Estimates, from a fitted model

For each compound: ML-estimated enthalpy of formation [eV/atom]; ML-estimated Debye characteristic temperature [K]; ML-estimated Young's modulus [GPa]; ML-estimated atomic volume Ω [Å³ per atom]; ML-estimated nanoindentation hardness [GPa]
Co₂AgP₃O₁₀: -2.04, 451, 109, 11.41, 6.4
Ag₀.₉₈Tl₀.₀₂NO₃: -0.26, 175, 19.0, 12.90, 0.69
In₂Tm intermetallic: -0.51, 207, 80, 24.5, 1.68
Te₀.₉Se₀.₁: -0.03, 152, 41.1, 32.7, 0.83
Mn2TiTe6: -0.52, 185, 47.5, 26.5, 1.60
Rb₂BiBr₂Cl₃: -1.54, 139, 18.4, 33.7, 0.50
Ga₈Ti₅ intermetallic (R3m): -0.49, 431, 185, 15.73, 4.76
CaNi₆ intermetallic (P2₁/m): -0.14, 409, 169, 13.30, 4.15
sodium aluminum nitride (Na₃AlN₂): -0.61, 506, 91, 13.73, 4.74
ReH2O: -0.62, 382, 140, 8.14, 6.4
Er₂Al₁₇ intermetallic (R3̄m): -0.21, 430, 118, 18.03, 3.28
Te₃Pt: -0.27, 202, 75, 26.0, 1.62
sodium cerium oxide (Na₄CeO₅): -2.33, 440, 97, 13.30, 3.58
SiAg2: 0.08, 259, 91, 16.73, 2.69
Re₄S₅Cl₂: -0.67, 178, 42.9, 21.6, 2.90
Zr2Ru: -0.44, 260, 88, 19.45, 4.27